Estimated by a model fitted to DFT

[ML-r2SCAN+rVV10] LuIr2(110) deposited on AcH2(110): interfacial work of separation = 2.85 J/m^2
[ML-r2SCAN+rVV10] monoclinic MoO2(10-1) deposited on NbGa3(101): interfacial work of separation = 2.53 J/m^2
[ML-r2SCAN+rVV10] Ag3Sn(021) deposited on MgF2(100) (remark: this method failed a lab check: work of separation): interfacial work of separation = 0.36 J/m^2
[ML-r2SCAN+rVV10] Im-3m Ta(110) on I-42d AgAlTe2(110) (remark: this method failed a lab check: work of separation): interfacial work of separation = 2.19 J/m^2
[ML-r2SCAN+rVV10] VIr3(100) deposited on Bi2Al4O9(010) (remark: this method failed a lab check: work of separation): interfacial work of separation = 1.13 J/m^2
[ML-r2SCAN+rVV10] Sc2C(0001) deposited on Ag2F(01-11): interfacial work of separation = 3.99 J/m^2
[ML-r2SCAN+rVV10] hexagonal ZnS(0001)B deposited on BaF2(111): interfacial work of separation = 0.37 J/m^2
[ML-r2SCAN+rVV10] BaZnOS(010) deposited on Ba3P4(110): interfacial work of separation = 0.57 J/m^2
[ML-r2SCAN+rVV10] R-3c RhF3(01-12) on P2/c ScTaO4(010): interfacial work of separation = 1.64 J/m^2
[ML-r2SCAN+rVV10] IrGe(101) deposited on cubic GeTe(110) (remark: this method failed a lab check: work of separation): interfacial work of separation = 1.66 J/m^2
[ML-r2SCAN+rVV10] cubic CuI(110) deposited on Li3NbO4(110): interfacial work of separation = 0.44 J/m^2
[ML-r2SCAN+rVV10] hexagonal YSi2(10-11) deposited on K(100): interfacial work of separation = 0.75 J/m^2
[ML-r2SCAN+rVV10] P63/mmc Zr(0001) on I-42m Ag2ZnSnS4(001) (remark: this method failed a lab check: work of separation): interfacial work of separation = 3.18 J/m^2
[ML-r2SCAN+rVV10] Ce(111)–polar orthorhombic hafnia-structured ZrO2(210) interface (remark: this method failed a lab check: a work of adhesion's change between two substrates): interfacial work of separation = 1.82 J/m^2
[ML-r2SCAN+rVV10] Th(110) deposited on YCu5(0001): interfacial work of separation = 2.56 J/m^2
[ML-r2SCAN+rVV10] P63/mmc PtSn(10-10) on P4/nmm WO3(001) (remark: this method failed a lab check: work of separation): interfacial work of separation = 0.61 J/m^2
[ML-r2SCAN+rVV10] Cu(001) on ZrC(001) (rock salt structure) (remark: this method has passed no lab check, and failed one on pairs that react): interfacial work of separation = 2.45 J/m^2
[ML-r2SCAN+rVV10] AuSn(0001) deposited on Ti3AlC(111): interfacial work of separation = 3.06 J/m^2
[ML-r2SCAN+rVV10] P-4m2 Si3Ge(110) [diamond structure (100)] on P-4m2 InGaP2(112) [zincblende (110)]: interfacial work of separation = 1.53 J/m^2
[ML-r2SCAN+rVV10] Pnnm RuSb2(010) on I41/amd YPO4(110): interfacial work of separation = 0.4 J/m^2
[ML-r2SCAN+rVV10] Ta2B(101) deposited on Ag2F(10-10): interfacial work of separation = 3.35 J/m^2
[ML-r2SCAN+rVV10] Fd-3m NdPt2(110) on R-3m RbSmO2(10-14) (remark: this method failed a lab check: work of separation): interfacial work of separation = 1.25 J/m^2
[ML-r2SCAN+rVV10] MgAu(110) deposited on Ag(100): interfacial work of separation = 1.98 J/m^2
[ML-r2SCAN+rVV10] TaN(11-20) [P-62m] deposited on TiAlN2(110) [rock salt (100)]: interfacial work of separation = 3.46 J/m^2
[ML-r2SCAN+rVV10] CsAu(100) deposited on cubic CsPbBr3(100): interfacial work of separation = 0.65 J/m^2
[ML-r2SCAN+rVV10] LaNi2(100) deposited on Ca4P2O(001) (remark: this method failed a lab check: work of separation): interfacial work of separation = 1.48 J/m^2
[ML-r2SCAN+rVV10] NbC(100) deposited on CaCd2As2(0001) (remark: this method failed a lab check: work of separation): interfacial work of separation = 0.9 J/m^2
[ML-r2SCAN+rVV10] Ge(110) deposited on MgAl2C2(0001): interfacial work of separation = 1.24 J/m^2
[ML-r2SCAN+rVV10] PtGe2(101) deposited on TiC(100): interfacial work of separation = 1.78 J/m^2
[ML-r2SCAN+rVV10] Pt(001)–MoC(10−10) interface (remark: this method has passed no lab check, and failed one on pairs that react): interfacial work of separation = 4.73 J/m^2
[ML-r2SCAN+rVV10] TaON(100) deposited on La2SiO5(100): interfacial work of separation = 1.43 J/m^2
[ML-r2SCAN+rVV10] BaTe2(101) deposited on Ba2TiO4(010): interfacial work of separation = 0.6 J/m^2